{"formula": "CsClO2", "sg": "Cmcm", "xc": "ML-HSE", "high-frequency dielectric constant": 2.42}
{"formula": "Mg5Te4S", "sg": "Immm", "xc": "ML-r²SCAN", "ε_elec from r2SCAN": 7.31}
{"formula": "Ba2CuHg3O6", "sg": "C2", "xc": "ML-r²SCAN", "high-frequency dielectric constant": 4.83}
{"formula": "Mg4ZnSe5", "sg": "P3m1", "xc": "ML-r²SCAN and r²SCAN+rVV10", "high-frequency dielectric constant": 4.60}
{"formula": "BiCrGeO5", "sg": "Pbam", "xc": "ML-HSE", "high-frequency dielectric constant": 4.97}
{"formula": "Na5FeO4", "sg": "Pbca", "xc": "ML-r²SCAN+U and HSE06", "high-frequency dielectric constant": 2.78}
{"formula": "CaYGaO4", "sg": "P21/m", "xc": "ML-r²SCAN", "ε_elec from r2SCAN": 3.48}
{"formula": "K7V4OF19", "sg": "Pna21", "xc": "ML-r²SCAN+U and HSE06", "high-frequency dielectric constant": 2.16}
{"formula": "BaAl2O4", "sg": "P-31m", "xc": "ML-r²SCAN", "high-frequency dielectric constant": 2.89}
{"formula": "Ga2Al4O9", "sg": "P63cm", "xc": "ML-HSE", "high-frequency dielectric constant": 3.18}
{"formula": "BaVH3BP2O10", "sg": "C2/c", "xc": "ML-HSE", "high-frequency dielectric constant": 2.72}
{"formula": "Ac2LaH3Br3Cl3", "sg": "R3m", "xc": "ML-HSE", "high-frequency dielectric constant": 3.63}
{"formula": "RaMn2O3", "sg": "Immm", "xc": "ML-r²SCAN+U and PBEsol+U", "high-frequency dielectric constant": 5.18}
{"formula": "Ba3NpTi3Sn2O15", "sg": "C2", "xc": "ML-r²SCAN", "high-frequency dielectric constant": 4.67}
{"formula": "LiLuSiO4·H2O", "sg": "Pna21", "xc": "ML-r²SCAN", "high-frequency dielectric constant": 2.93}
{"formula": "thortveitite-type Cd2V2O7", "xc": "ML-PBE0", "high-frequency dielectric constant": 3.88}
{"formula": "CdZn3Se4", "sg": "C2", "xc": "ML-HSE", "high-frequency dielectric constant": 6.09}
{"formula": "KRb4LuSiRh6S12", "sg": "P-1", "xc": "ML-r²SCAN", "ε_elec from r2SCAN": 6.75}
{"formula": "Ac7ScN8O32", "sg": "P-6", "xc": "ML-HSE", "high-frequency dielectric constant": 2.93}
{"formula": "Nd2CoRuO6", "sg": "C2/c", "xc": "ML-HSE", "high-frequency dielectric constant": 5.37}
{"formula": "H4Si2C2OF2", "sg": "Imm2", "xc": "ML-HSE", "high-frequency dielectric constant": 2.42}
{"formula": "Rb16Fe7GeO24", "sg": "R-3m", "xc": "ML-HSE06, on the structure from r²SCAN+U", "high-frequency dielectric constant": 3.22}
{"formula": "Cs4RbLiGa2F12", "sg": "Fmm2", "xc": "ML-r²SCAN", "high-frequency dielectric constant": 2.18}
{"formula": "Na3MnF7", "sg": "P3121", "xc": "ML-r²SCAN+U and HSE06", "high-frequency dielectric constant": 2.07}
{"formula": "HfTeS", "sg": "Pnma", "xc": "ML-r²SCAN", "high-frequency dielectric constant": 10.8}
{"formula": "La(OH)3", "sg": "P63/m", "xc": "ML-HSE", "high-frequency dielectric constant": 3.01}
{"formula": "Cs5KTi2O7", "sg": "P21", "xc": "ML-HSE", "high-frequency dielectric constant": 2.89}
{"formula": "AsPO3", "sg": "P4/ncc", "xc": "ML-r²SCAN", "high-frequency dielectric constant": 3.11}
{"formula": "C7H16N6O3", "sg": "P-1", "xc": "ML-r²SCAN", "high-frequency dielectric constant": 2.64}
{"formula": "LaCrOSe2", "sg": "Pnma", "xc": "ML-HSE", "high-frequency dielectric constant": 8.4}
{"formula": "Mg4As2S", "sg": "Fd-3m", "xc": "ML-HSEsol", "high-frequency dielectric constant": 6.01}
{"formula": "BaWO3F2", "sg": "P21/c", "xc": "ML-r²SCAN", "high-frequency dielectric constant": 3.17}